{"formula": "F1 I8 K2 La3 S1", "sg": "Pnma", "xc": "ML-r2SCAN+rVV10", "cohesive energy of the solid [eV atom⁻¹]": 4.08}
{"formula": "ordered Cs0.5Rb0.5Pb", "sg": "I41/acd", "xc": "ML-r2SCAN+rVV10", "cohesive energy of the solid [eV atom⁻¹]": 2.28}
{"formula": "Rh2Hf3Mn2", "sg": "C2/m", "xc": "ML-r²SCAN", "cohesive energy of the solid [eV atom⁻¹]": 5.77}
{"formula": "Gd1 O15 Pb15 Sr1", "sg": "Cm", "xc": "ML-r²SCAN", "cohesive energy of the solid [eV atom⁻¹]": 4.16}